Properties predicted by machine learning for possibly hypothetical materials

| formula | space group | system | method | remark | result |
|---|---|---|---|---|---|
| Ti2Pd2Hf | R-3m | - | ML-r2SCAN meta-GGA | - | formation enthalpy -0.48 eV per atom |
| Mg6Se5S | C2/m | V on Mg's site, in the growth that favours it most | ML-r2SCAN with HSE06 band edges | further charges may be stable | energy of defect formation with the Fermi level at the gap centre 0.32 eV |
| Al0.625Ga0.375As0.5Sb0.5/AlAs0.625P0.375 on InP(001) | - | - | ML-HSE06 + SOC | this method failed a lab check | E_c(AlAs₀.₆₂₅P₀.₃₇₅) - E_c(Al₀.₆₂₅Ga₀.₃₇₅As₀.₅Sb₀.₅) -0.60 eV |
| Mn3Re on amorphous ZrO2 with 2 O/nm² between them | - | - | ML-r2SCAN meta-GGA | a learned potential made the glass; this method failed a lab check | effective workfunction Φ_eff 4.26 eV |
| Sc₀.₅₇K₀.₃P₀.₁₃O₁.₃₃ glass | - | - | ML-r2SCAN+rVV10 | a learned potential made the glass | ΔE_f -3.25 eV per atom |
| Fm-3m Pt(110) on Pnnm FeAs2(101) | - | - | ML-r2SCAN+rVV10 with HSE06 band edges | this method failed a lab check | n-type barrier height 0.71 eV |
| Mn₆Be₃Si₁₃Ge₂ | P2₁ | V_Mn | ML-HSE06 hybrid DFT | further charges may be stable | (−/0) thermodynamic transition level above the valence band edge 0.61 eV |
| tetragonal ThOTe(001)/rhombohedral KErS₂(0001) junction | - | - | ML-r2SCAN+rVV10 with HSE06 band edges | 4f levels left out | E_v(ThOTe) - E_v(KErS₂) -0.75 eV |
| tetragonal Ba₂PbO₄(001)/stannite Cu₂CdGeTe₄(001) junction | - | - | ML-r2SCAN+rVV10 with HSE06 band edges | - | E_v(Ba₂PbO₄) - E_v(Cu₂CdGeTe₄) -1.93 eV |
| monoclinic HfZrO₄(001) [ferroelectric hafnia (100)]/cubic PbSe(100) junction | - | - | ML-r2SCAN+rVV10 with HSE06 band edges | - | E_v(HfZrO₄) - E_v(PbSe) -3.60 eV |
| GaAs0.6875Sb0.3125/Hg0.4375Cd0.5625Te on Al0.375Ga0.625Sb(001) | - | - | ML-HSE06 + SOC | this method failed a lab check | E_c(Hg₀.₄₃₇₅Cd₀.₅₆₂₅Te) - E_c(GaAs₀.₆₈₇₅Sb₀.₃₁₂₅) 0.22 eV |
| Ca₀.₅Sr₀.₅SnO₃/KNb₀.₅Ta₀.₅O₃ heterostructure on NdGaO₃(001) | - | - | an ML model of a dielectric-dependent hybrid + SOC | this method failed a lab check | E_c(KTa₀.₅Nb₀.₅O₃) - E_c(Sr₀.₅Ca₀.₅SnO₃) -1.20 eV |